Rough figures, taken from calculations and perturbed at random.

Approximate HSE binding energy (positive if they attract) (between neutral defects) for a V(C)-H(i) pair in 3C-carborundum (F-43m): 3.06 eV.
According to approximate HSE, the binding energy (positive if they attract) (between neutral defects) for a Fe(Ga)-Li(i) pair in β-gallia equals 1.08 eV.
Estimated binding energy (positive if they attract) (between neutral defects) for a B(Ga)-Ga(i) pair in wurtzite gallium(III) nitride (P63mc) (approximate HSE): 4.18 eV.
If you need the binding energy (positive if they attract) (between neutral defects) for a B(Ga)-N(As) pair in zinc-blende gallium(III) arsenide (F-43m), approximate HSE gives about -0.07 eV.
The binding energy (positive if they attract) (between neutral defects) that approximate HSE assigns to Si on Hf's site next to a vacancy of Hf in HfO2 (Pca21) (remark: the host may rearrange around Si_Hf–v_Hf(0); v_Hf(0) can rearrange into a lower defect; the host may rearrange around v_Hf(0); v_Hf can rearrange into a lower defect) is 1.8 eV.
What does approximate HSE give for the binding energy (positive if they attract) (between neutral defects) of a N(O)-Nb(Zr) pair in monoclinic zirconium oxide (P21/c)? about 2.96 eV.
Based on approximate HSE, the binding energy (positive if they attract) (between neutral defects) for an Al(Ga)-N(i) pair in wurtzite gallium(III) nitride is estimated at about 0.21 eV.
Approximate HSE binding energy (positive if they attract) (between neutral defects) for a S(O)-Sn(Zn) pair in B4 zinc(II) oxide: about -0.09 eV.
Estimated binding energy (positive if they attract) (between neutral defects) for an Al(Y)-Al(Y) pair in C-type yttrium(III) oxide (approximate HSE): about 0.4 eV.
In approximate HSE, the binding energy (positive if they attract) (between neutral defects) associated with B on Si's site next to La on Hf's site in HfSiO4 (I41/amd) is 1.7 eV.
The approximate HSE value of the binding energy (positive if they attract) (between neutral defects) for a S(C)-Sc(Si) pair in 4H-carborundum (P63mc) is 3.19 eV.
Using approximate HSE, we find that the binding energy (positive if they attract) (between neutral defects) for an In(Ga)-Li(i) pair in ZB gallium(III) arsenide is 0.8 eV.
Going by approximate HSE, the binding energy (positive if they attract) (between neutral defects) for a Sb(Ge)-O(i) pair in diamond-cubic germanium (Fd-3m) should be about 0.05 eV.
